All results below come from a machine-learned surrogate that estimates what the named method would give; none is a calculation or measurement. Some random noise has been added.

System: LaPO4 (001) coated with Ir (111), with 1.1e15 atoms/cm² of F at the boundary (remark: this method failed a lab check: a work of adhesion's change between two substrates); functional: surrogate r²SCAN+rVV10; work of separation after relaxation: 1.42 J/m².
As for the vanadium adatom directly beside a single Te atom replacing Se in monolayer MoSe2, the binding energy (neutral pair relative to its separate neutral parts, positive if bound) with surrogate HSE comes out at -0.43 eV.
Estimated interfacial work of separation (both surfaces relaxed, impurity retained by the one that binds it more strongly) for the Tl (0001)/NbB (111) interface with C at an areal density of 13.4 nm^-2 (remark: not checked against measurements) (surrogate r²SCAN): 0.58 J/m².
Evaluating the pairing energy for neutral defects (positive if bound) for a zirconium–nitrogen defect pair (Zr_i–N_O) in beta-Ga2O3 (C2/m, No. 12) with surrogate HSE gives about 3.71 eV.
The surrogate r²SCAN+rVV10 result for the relaxed work of adhesion of a film of Bi (0001) on NiSi2 (110) with a sheet density of 1.4e15 Cl atoms per cm² at the interface (remark: this method has passed no lab check, and failed one on pairs that react) is 1.2 J/m².
System: the Al_i defect at the interface of Be5Au on Si (100) (remark: an idealized interface); functional: surrogate r²SCAN; segregation energy: -2.8 eV.
Checked the surrogate r²SCAN+rVV10 interfacial work of separation (both surfaces relaxed, impurity retained by the one that binds it more strongly) for the Ga (010)/WSi2 (101) stack with 2.5e14 atoms/cm² of Si between the layers (remark: this method has passed no lab check, and failed one on pairs that react) and got 1.97 J/m².
Surrogate r²SCAN predicts the relaxed work of separation for the Sc (0001)/W2C (111) stack with 8.8 atoms of Al per square nanometre between the layers (remark: not checked against measurements) to be 3.32 J/m².
Within surrogate HSE, the trap binding energy (last interstitial only, all species neutral, positive if trapped) for the Ag_i defect bound to a vacancy whose nearest neighbours include three Zn in diamond cubic Si (Fd-3m) comes to 3.2 eV.
With exchange and correlation described by surrogate HSE, the binding energy (positive if they attract) (between neutral defects) for the Bi-B pair (Bi_O–B_i) in θ-alumina (#12) is 3.5 eV.
